{"compound": "Sc₂Mo₃Si₄(21-1) surface", "space_group": "P2₁/c", "method": "ML-DFT (r2SCAN)", "r²SCAN adsorption energy of CO [eV]": -2.45}
{"compound": "TiNb₅C₄(001) surface", "space_group": "C2/m", "method": "an ML model of the study of adsorption in HSE06+D4 (starting from r²SCAN's structures)", "N* adsorption energy ΔE_ads (hybrid DFT, HSE06+D4) [eV]": -2.99}
{"compound": "K₂CaGeO₄(10-1) surface", "space_group": "P2/c", "method": "ML-DFT (r2SCAN)", "energy of sulfur adsorption with the regularized-restored SCAN (r²SCAN) functional [eV]": 0.17}
{"compound": "Pd8Ag", "space_group": "I4/mmm", "system": "(001) surface", "method": "ML-DFT (r2SCAN)", "r²SCAN adsorption energy of H₂O [eV]": -0.39}
{"compound": "Ba₄Si₂₁P₃Ir₄(010) surface", "space_group": "Imm2", "method": "ML-DFT (r2SCAN)", "r²SCAN adsorption energy of NH₃ [eV]": -1.15}
{"compound": "Zr₂Ta₃Al₁₃Te₂(001) surface", "space_group": "P-4m2", "method": "ML-BEEF-vdW, on RPBE's structures", "E_ads(S) from BEEF-vdW [eV]": 0.38}
{"compound": "Tb₂SiTe(001) surface", "space_group": "I4₁/amd", "method": "ML-DFT (r2SCAN)", "r²SCAN adsorption energy of CO [eV]": -1.02}
{"compound": "BaCu₂GeSb(111) surface", "space_group": "P4/nmm", "method": "ML-RPBE", "DFT-RPBE adsorption energy E_ads of H [eV]": -0.09}
{"compound": "Rb₂BiSbTe₄(01-18) surface", "space_group": "R-3m", "method": "ML-RPBE", "*CO adsorption energy ΔE from RPBE [eV]": -0.15}
{"compound": "Tb₂Te₈Mo₇(10-12) surface", "space_group": "P-6m2", "method": "ML-RPBE", "DFT-RPBE adsorption energy E_ads of O [eV]": -0.54}
{"compound": "Mn2Co2O7", "space_group": "Fd-3m", "system": "(110) surface", "method": "ML-RPBE", "*OH adsorption energy ΔE from RPBE [eV]": 0.61}
{"compound": "CsMoN₂(111) surface", "space_group": "Fd-3m", "method": "an ML model of the study of adsorption in HSE06 (starting from r²SCAN's structures)", "adsorption energy E_ads of CO calculated with the HSE06 hybrid functional [eV]": -1.22}
{"compound": "Mo₅N₄(01-15) surface", "space_group": "R-3m", "method": "an ML model of the study of adsorption in HSE06 (starting from r²SCAN's structures)", "adsorption energy E_ads of O at the HSE06 level [eV]": -1.50}
{"compound": "PtSeO₃(20-1) surface", "space_group": "C2/m", "method": "ML-DFT (r2SCAN)", "r²SCAN adsorption energy of OOH [eV]": 4.25}
{"compound": "CrGa3Ag3Pt12Au5", "space_group": "Cm", "system": "(110) surface", "method": "ML-DFT (r2SCAN)", "energy of hydrogen adsorption with the regularized-restored SCAN (r²SCAN) functional [eV]": -0.51}
{"compound": "Cu₆GaC(3-2-12) surface", "space_group": "R-3", "method": "ML-RPBE", "DFT-RPBE adsorption energy E_ads of O [eV]": 0.31}